Formula & Space group & Theory & Result \\
\hline
TiGeNOF9 & No. 198 & ML-r2SCAN meta-GGA & hole effective mass 41 m_e \\
HfSnCl6 & No. 163 & ML-r2SCAN+rVV10 & hole effective mass 2.8 m_e \\
YGeTe3 & R-3 & ML-r2SCAN+rVV10 & hole effective mass 0.8 m_e \\
TiGe2(PaO4)2(OH)2 & Pm & ML-r2SCAN+U & hole effective mass 3.0 m_e \\
ordered Sn0.5Ge0.5Te & No. 14 & ML-r2SCAN meta-GGA & hole effective mass 0.31 m_e \\
Li3VSe2S2 & Cmm2 & ML-r2SCAN meta-GGA & hole effective mass 1.6 m_e \\
Gd(OH)2Br & No. 11 & ML-r2SCAN+rVV10 & hole effective mass 1.4 m_e \\
Cs2CoCl4 & I4/mmm & ML-r2SCAN+U+rVV10 & hole effective mass 5 m_e \\
W2Si3P6Se & P3m1 & ML-r2SCAN meta-GGA & hole effective mass 0.8 m_e \\
Te19H17FO & No. 4 & ML-r2SCAN+rVV10 & hole effective mass 1.7 m_e \\
Fr2K9LiZn6Sn6 & Pm & ML-r2SCAN meta-GGA & hole effective mass 1.5 m_e \\
C11H8Cl2P2OS & P-1 & ML-r2SCAN+rVV10 & hole effective mass 9 m_e \\
ordered Cs0.5K0.5OH & No. 4 & ML-r2SCAN meta-GGA & hole effective mass 8 m_e \\
Ga6H10Se & No. 15 & ML-r2SCAN+rVV10 & hole effective mass 1.9 m_e \\
Na6Ga3B8HO20 & P21/c & ML-r2SCAN meta-GGA & hole effective mass 19 m_e \\
YIr(BO3)2 & No. 148 & ML-r2SCAN meta-GGA & hole effective mass 4 m_e \\
Cs2PbCeSe4 & No. 10 & ML-r2SCAN+rVV10 & hole effective mass 0.9 m_e \\
RbPaUO6 & No. 74 & ML-r2SCAN meta-GGA & hole effective mass 2.5 m_e \\
LiGaF4 & I-4 & ML-r2SCAN+rVV10 & hole effective mass 13 m_e \\
Ge4H14Br2N2O & No. 15 & ML-r2SCAN+rVV10 & hole effective mass 3.0 m_e \\
ordered Ba0.25Sr0.75TiO3 & No. 229 & ML-r2SCAN+rVV10 & hole effective mass 1.9 m_e \\
NaCo(SO4)2 & P-42m & ML-r2SCAN+U & hole effective mass 5 m_e \\
CsOsF8 & No. 129 & ML-r2SCAN meta-GGA & hole effective mass 40 m_e \\
Ho3YO6 & No. 206 & ML-r2SCAN, averaged at 300 K, over all directions & ⟨m_h*⟩ 3 m_e \\